Crystal; Theory; Remark; Electron Schottky barrier [eV]
Rh/ZnO(0001) interface; ML-r2SCAN with HSE06 band edges; this method failed a lab check; 0.93
ScSe/6H-SiC(0001) interface; ML-r2SCAN with HSE06 band edges; this method failed a lab check; 1.06